Rough figures, taken from calculations and perturbed at random.

This section concerns Se_Si at the a-Ti0.50(Si,Ge)0.50/Si0.5Ge0.5 interface (wide sample 3, layer 3, site 1, nearest neighbors: 1 Ge, 3 Si), whose segregation energy E_seg from the bulk in approximate r2SCAN (VASP, relaxed) is about -1.28 eV.
According to approximate r²SCAN, the unrelaxed W_sep for crystalline Mo3TiC4 on top of amorphous Al2O3 (remark: a learned potential made the glass) equals 1.11 J/m2.
The approximate HSE functional places the metastable E(0/-1) - E_VBM for a fluorine–calcium defect pair (F_O–Ca_Hf) in monoclinic HfO2 at about 0.14 eV.
The lowest obtained energy ΔE_min at 3.73 Å defect spacing and charge +2, measured from the closest-pair configuration obtained with approximate r²SCAN for Zn on Ga's site next to a vacancy of N in wurtzite GaN (P63mc) is about 1.13 eV.
The highest saddle-point energy for solute jumps that approximate HSE assigns to diffusion of aluminum-site tin via aluminum vacancies in AlAs (F-43m, zinc-blende, q = -2) is 1.98 eV.
In the case of the In0.9375Ga0.0625As0.625P0.375–InP heterointerface, (001) orientation, at the in-plane lattice constant of InP, the band offset CBM(InP) − CBM(In0.9375Ga0.0625As0.625P0.375) from approximate HSE06 + SOC is 0.23 eV.
Approximate HSE | a sodium–zirconium defect pair (Na_i–Zr_Si) in low quartz (SiO2) | binding energy for neutral defects (isolated defects minus complex) | about 0.79 eV
The short answer is that the approximate r²SCAN binding energy for (V_N–V_Si)⁻¹ formed from V_N⁺¹ + V_Si⁻² (isolated defects minus complex) for a silicon–nitrogen divacancy (V_Si–V_N) in beta-Si3N4 (remark: v_Si can rearrange into a lower defect) is 4.39 eV.
Approximate r²SCAN puts the 3D migration energy Em (upper bound) for W_i diffusion in TiO2 (P42/mnm, rutile, q = +6) at 1.61 eV.
Entry for BiOCl on antimonene: approximate r2SCAN+rVV10 with HSE06 band edges band offset CBM(BiOCl) − CBM(antimonene) = about -0.97 eV.
Approximate HSE puts the binding energy for neutral defects (isolated defects minus complex) for a tin–copper defect pair (Sn_Ga–Cu_Ga) in zinc blende GaAs at 1.7 eV.
The table lists the approximate r2SCAN with HSE06 band edges Schottky barrier height for electrons for a film of Ti5Si3 on CdS(0001) (remark: this method failed a lab check: a barrier's change between two contacts on one III–V crystal; this method failed a lab check: a barrier's change between two nitrides or other such compounds on Si or Ge) as about -0.52 eV.
